# Surrogate-model predictions for materials that may not exist (not first-principles results)

According to ML-r2SCAN with HSE06's shift, non-crystalline As20P15S65 (remark: a learned potential made the glass; this method failed a lab check) has an estimated Tauc bandgap Eg of 2.40 eV.
At the ML-DD-RSH-CAM level, a Zr atom occupying an In lattice site in cubic zinc indate (space group #227) (remark: further charges may be stable) shows a (0/1+) donor level above the valence band of 4.15 eV.
According to ML-DFT-r2SCAN, monoclinic CeZr6Hf16TiO48 (space group #12) has an estimated E_gap of 2.12 eV.
At the ML-DFT-HSE06 level, Rb2PbCaF6 (space group Fm-3m) shows an estimated E_gap of 6.18 eV.
According to ML-RPBE, the (110) facet of tetragonal BaAu2Bi2 (space group #129) has a nitrogen adsorption energy calculated with the RPBE functional of 1.67 eV.
According to ML-DFT-r2SCAN, triclinic Sr9AlSn4Au2 (space group #2) has a modulus of rigidity of 17.9 GPa.
At the ML-DFT-r2SCAN level, monoclinic PtV2S4 (space group #12) shows an ωp of 1.54 eV.
According to ML-r2SCAN with HSE06 band edges, a Pt atom occupying an Ag lattice site in monoclinic silver gallium ditelluride (space group #14) (in the growth that favours it most) (remark: further charges may be stable) has a formation energy with the Fermi level at midgap of 1.28 eV.
According to ML-r2SCAN with hybrid band edges, a film of a-Ge0.9Ta0.1S2.05 on GaN (remark: a learned potential made the glass; this method failed a lab check) has a conduction band discontinuity (Ge0.9Ta0.1S2.05 relative to GaN) of 1.35 eV.
According to ML-DFT-HSE06, a Li monovacancy in orthorhombic YLiSe2 (space group #19) (remark: further charges may be stable) has a (1-/0) acceptor level above the valence band of 0.17 eV.
According to ML-DFT-r2SCAN, tetragonal LaYCo4B4 (space group #123) has a modulus of rigidity of 100 GPa.
According to ML-DFT-r2SCAN, the (11-20) facet of trigonal Zn4MnS5 (space group #156) has an E_vac − E_VBM of 6.02 eV.
According to ML-DFT-HSE06, non-crystalline 73.4SiO2-15.8Y2O3-10.8Al2O3 (mol%) (remark: a learned potential made the glass) has an estimated band gap (tail states included) of 5.80 eV.
At the ML-r2SCANh level, trigonal Y18W2TeO36 (space group #147) shows a formation enthalpy of -3.58 eV atom⁻¹.
According to ML-DD-r2SCANH with spin-orbit coupling, tetragonal Na7Mg8Al7Zn10S32 (space group #82) has an estimated E_gap of 4.87 eV.
At the ML-DFT-r2SCAN level, orthorhombic TaMo2GaB4 (space group #47) shows an ωp of 4.96 eV.